Compound, Symmetry, Case, Theory, Remark, Result
(101) Al3SbP2 surface, P-421m, -, ML-r2SCAN+rVV10, -, surface energy γ 1.06 J/m2
(10-1) xanthoconite Ag3AsS3 surface, -, -, ML-r2SCAN+rVV10, -, ionization potential (IP) 5.52 eV
Zr9TlZn3Mo4O7, I-42m, -, ML-DFT-r2SCAN, -, free-carrier plasma frequency 2.53 eV
CaF2(110)–Mo(110) interface, -, -, ML-r2SCAN+rVV10 with HSE06 band edges, -, electron Schottky barrier 3.45 eV
CaZn2Al3, P6/mmm, -, ML-DFT-PBEsol, -, electron-phonon resistivity at 300 K 10.5 micro-ohm cm
Si3Mo2C3N2, P63/mmc, -, "ML-r2SCAN, quasi-harmonic to first order", -, average linear CTE at 300 K (r2SCAN) 3.7 ppm/K
C11H13N3O3, P21, -, ML-DFT-HSE06, -, estimated band-gap energy 3.83 eV
SrLaCu4, Immm, -, ML-DFT-r2SCAN, -, formation energy -0.09 eV per atom
(11-20) TiO surface, P-62m, -, ML-DFT-r2SCAN, -, electron work function 4.00 eV
kotoite-type Mg3(BO3)2, -, point defect C_O, ML-r2SCAN with HSE06 band edges, further charges may be stable, acceptor level (0/−) above E_v 3.18 eV
(0001) Ir6GeAl5 surface, P-3m1, -, ML-DFT-r2SCAN, -, ΔE_O* (r2SCAN) 0.67 eV
amorphous Y75Si17Ba8 oxide, -, -, ML-r2SCAN with HSE06's shift, a learned potential made the glass; this method failed a lab check, estimated Tauc band gap 5.45 eV